Surrogate-model predictions for known or invented materials (not simulated directly).

ML-r²SCAN run on tetragonal LaYV2O8 (#119) finished: electron mass m* in the basal (ab) plane = 1.43 m₀
ML-r²SCAN run on trigonal RaCa2MgSi2O8 (#164) finished: electron mass m* in the basal (ab) plane = 0.41 m₀
ML-r²SCAN run on La4Ti3GeO14 (R-3m) finished: electron mass m* in the basal (ab) plane = 2.14 m₀
ML-r²SCAN run on tetragonal AlRhF6 (#139) finished: electron mass m* in the basal (ab) plane = 1.66 m₀